intermetallic MgSc$_6$Ga$_6$Fe [No. 12]; ML-r²SCAN; largest sphere-integrated spin magnetic moment: 2.2 Bohr magnetons